Estimated by a model fitted to DFT

## Al(001) on TiSi2(010) (C49 structure)
ML-estimated r2SCAN+rVV10 results
remark: this method has passed no lab check, and failed one on pairs that react
work of separation: 2.7 J/m^2

## tetragonal Pd4Se(001)/fcc Co(111) junction
ML-estimated r2SCAN+rVV10 results
work of separation: 3.2 J/m^2

## tetragonal NbTe4(100)/rhombohedral PtTe(0001) junction
ML-estimated r2SCAN+rVV10 results
work of separation: 0.4 J/m^2

## tetragonal CoSn2(100)/ilmenite-type CaSnO3(01-12) junction
ML-estimated r2SCAN+rVV10 results
remark: this method failed a lab check: work of separation
work of separation: 1.1 J/m^2